amorphous Ge12Sb5Te79Se4 / ML-HSE06 (remark: a learned potential made the glass) / estimated E_gap (excl. tail states) 1.23 eV
amorphous Sc2O3-SiO2 (36.1 mol% Sc2O3, balance SiO2) / ML-HSE06 (remark: a learned potential made the glass) / estimated bandgap with tail states 5.52 eV
amorphous As4Ge9Sb24Se63 / ML-r2SCAN+D3 (remark: a learned potential made the glass) / estimated E_gap (excl. tail states) 1.62 eV
amorphous Ge21Ga18S44Te17 / ML-HSE06 (remark: a learned potential made the glass) / estimated E_gap (excl. tail states) 2.04 eV
amorphous Ge0.86Ta0.14O2.07 / ML-HSE06 (remark: a learned potential made the glass) / estimated bandgap with tail states 4.91 eV
amorphous Al2O3-SiO2-Y2O3 (38.9 mol% Al2O3 and 13.7 mol% Y2O3, balance SiO2) / ML-HSE06 (remark: a learned potential made the glass) / estimated bandgap with tail states 5.57 eV
amorphous As24Se49Si27 / ML-HSE06 (remark: a learned potential made the glass) / estimated E_gap (excl. tail states) 2.53 eV
amorphous Ga0.74Mg0.26OxNy (N/(N+O) = 0.17) / ML-r2SCAN (remark: a learned potential made the glass) / estimated bandgap with tail states 2.59 eV
amorphous As9Ge12S79 / ML-r2SCAN+D3 (remark: a learned potential made the glass) / estimated E_gap (excl. tail states) 2.38 eV
amorphous Y74Te17Mg9 oxide / ML-r2SCAN (remark: a learned potential made the glass) / estimated bandgap with tail states 3.35 eV
amorphous Ga38Sb11Si6Te45 / ML-r2SCAN+D3 (remark: a learned potential made the glass) / estimated E_gap (excl. tail states) 1.32 eV
amorphous As4Ge15Te81 / ML-r2SCAN+D3 (remark: a learned potential made the glass) / estimated E_gap (excl. tail states) 0.93 eV
amorphous Si0.79Al0.16Sr0.05OxNy (N/(N+O) = 0.21) / ML-r2SCAN (remark: a learned potential made the glass) / estimated bandgap with tail states 3.87 eV
amorphous As25Ga14Te61 / ML-r2SCAN+D3 (remark: a learned potential made the glass) / estimated E_gap (excl. tail states) 1.01 eV
amorphous Sb21Ga9Te70 / ML-HSE06 (remark: a learned potential made the glass) / estimated E_gap (excl. tail states) 1.20 eV
amorphous S20Se80 / ML-r2SCAN+D3 (remark: a learned potential made the glass) / estimated E_gap (excl. tail states) 1.75 eV
amorphous Y2O3-SiO2-Al2O3 (30.1 mol% Y2O3 and 20.3 mol% Al2O3, balance SiO2) / ML-r2SCAN (remark: a learned potential made the glass) / estimated bandgap with tail states 4.54 eV
amorphous As30Ge9Si9Se52 / ML-HSE06 (remark: a learned potential made the glass) / estimated E_gap (excl. tail states) 2.24 eV
amorphous Ge39Ho28Y25Ti8 oxynitride with 31% N / ML-HSE06 (remark: a learned potential made the glass) / estimated bandgap with tail states 3.64 eV
amorphous Ga36Ge27Te37 / ML-r2SCAN+D3 (remark: a learned potential made the glass) / estimated E_gap (excl. tail states) 1.33 eV
amorphous As38Se53Si9 / ML-r2SCAN+D3 (remark: a learned potential made the glass) / estimated E_gap (excl. tail states) 1.80 eV
amorphous Sc2O3-Ta2O5-SiO2 (30.5 mol% SiO2 and 22.9 mol% Ta2O5, balance Sc2O3) / ML-HSE06 (remark: a learned potential made the glass) / estimated bandgap with tail states 5.09 eV
amorphous Sc50Si26Y18Ti6 oxide / ML-r2SCAN (remark: a learned potential made the glass) / estimated bandgap with tail states 3.69 eV
amorphous Ga57Se34Si9 / ML-r2SCAN+D3 (remark: a learned potential made the glass) / estimated E_gap (excl. tail states) 1.69 eV